Surrogate-model predictions for real and hypothetical materials

ML-r2SCAN+rVV10 gives the (110) surface of KAl2SbO6 (Pna21) an isotropic surface stress f (tensile positive) of -0.07 N/m.
ML-r2SCAN+rVV10 gives a Sr₃Sb₄(100) slab (Fdd2) an isotropic surface stress f (tensile positive) of 0.43 N/m.
ML-r²SCAN predicts that an Y₂CuSi₃(101̄2) slab (P6₃/mmc) has an isotropic surface stress f (tensile positive) of 1.12 N/m.
ML-r²SCAN predicts that a ZnIn₂O₆(0001) slab (P3̄1m) has an isotropic surface stress f (tensile positive) of -1.07 N/m.
ML-r²SCAN gives a MnCu₆F₁₂(0001) slab (R3̄m) an isotropic surface stress f (tensile positive) of 0.36 N/m.
ML-r²SCAN predicts that the (110) surface of AuPO4 (C2/c) has an isotropic surface stress f (tensile positive) of -0.54 N/m.
ML-r2SCAN+U gives a BaNiPdO₄(110) slab (Imma) an isotropic surface stress f (tensile positive) of 1.20 N/m.
ML-r²SCAN gives a Pd₂B(100) slab (Pnnm) an isotropic surface stress f (tensile positive) of 1.11 N/m.